Surrogate-model predictions

[ML-HSE06] monoclinic Ga₂O₃, Br_O-Nᵢ associate (remark: shallow levels aren't counted): E(+/0) - E_VBM = 2.06 eV
[surrogate HSE06] C (space group Fd-3m), Si on C's site next to interstitial N (remark: shallow levels aren't counted): E(0/-) - E_VBM = 3.1 eV
[ML-r2SCAN] ZnO, diffusion of the Ti_Zn-V_Zn complex, q=-2: migration barrier = 1.32 eV
[surrogate HSE06] Ge, S_Ge-Ti_Ge associate: binding energy of the complex (> 0 is attractive) for Fermi energy at mid-gap = 0.72 eV